ML-r²SCAN predicts that Rb2Al2O(OH)6 [Aea2] has a hole eff. mass of 12.5 mₑ.

ML-r2SCAN+rVV10 with HSE06 band edges gives TiO2-terminated SrTiO$_3$(001) covered by Ni(001) an n-type barrier height of 0.38 eV.

ML-r²SCAN predicts that AgBOSe [I$\bar{4}$2m, tetragonal] has a m$_e$* of 0.273 mₑ.

ML-r2SCAN, quasi-harmonic to first order predicts that FeNbO4 [I41md] has a mean linear thermal expansion coefficient at 300 K from r2SCAN of 7.0 10⁻⁶/K.

ML-r2SCAN+rVV10 gives MoSi$_2$(110) covered by AgMg(110) (remark: this method failed a lab check) an interface separation energy of 2.20 J/m2.

ML-HSE06 + spin-orbit coupling predicts that GaSb/In0.125Ga0.875As on GaP(001) (remark: this method failed a lab check) has a ΔE$_c$ (In$_{0.125}$Ga$_{0.875}$As relative to GaSb) of 0.12 eV.

ML-RPBE predicts that a Ta$_2$Co$_3$(001) slab [Immm, orthorhombic] has a ΔE$_{ads}$(OOH) at the RPBE level of 2.15 eV.

ML-r2SCAN+rVV10 predicts that WO$_2$(100) covered by Ir(111) (remark: this method failed a lab check) has an interface separation energy of 2.21 J/m2.

ML-r²SCAN predicts that BaLaAuS3 [Cmcm] has an electronic dielectric constant of 6.35.

ML-r2SCAN+U gives Cs$_2$Ba$_2$Sc$_4$MnO$_{13}$ [P$\bar{1}$, triclinic] a hole eff. mass of 4.5 mₑ.

ML-r²SCAN gives amorphous Y$_{10}$Si$_{70}$P$_{20}$ (remark: a learned potential made the glass; the modulus is about 15% above a fully relaxed glass's) a Young's modulus (Y) of 87 GPa.

ML-r2SCAN+rVV10 predicts that a Cu$_2$PbGeSe$_4$(010) slab [I222, orthorhombic] has a VBM depth below vacuum of 5.21 eV.